Calculated results with some random noise added

We ran approximate HSE06 on interstitial Ge in charge state 0 in YF3 (orthorhombic) and found that its migration barrier (along [0 1 0]) is 0.36 eV.